Machine-learning estimates, not calculations

## monoclinic Pt3Si(110) on cubic RuTe2(100)
ML-r2SCAN+rVV10 results
remark: this method failed a lab check: work of separation
interfacial work of separation: 1.64 J/m2

## cubic Nb3Te(111) on cubic ThN(111)
ML-r2SCAN+rVV10 results
interfacial work of separation: 2.92 J/m2

## rhombohedral Ni3Se2(11-20) on tetragonal Mo2N(001)
ML-r2SCAN+rVV10 results
interfacial work of separation: 3.23 J/m2

## Fd-3m Bi2Ru2O7(100) on Cmcm Nb2B3(010)
ML-r2SCAN+rVV10 results
interfacial work of separation: 3.43 J/m2

## tetragonal In(001) on tetragonal Hf3Te2(001)
ML-r2SCAN+rVV10 results
interfacial work of separation: 0.45 J/m2

## hexagonal MoSe2(0001) on rhombohedral BaTiO3(11-20)
ML-r2SCAN+rVV10 results
interfacial work of separation: 0.35 J/m2

## C2/m CoGe(001) on Fm-3m ThO2(111)
ML-r2SCAN+rVV10 results
remark: this method failed a lab check: work of separation
interfacial work of separation: 1.61 J/m2

## tetragonal WSi2(001) on monoclinic CoGe(100)
ML-r2SCAN+rVV10 results
interfacial work of separation: 3.29 J/m2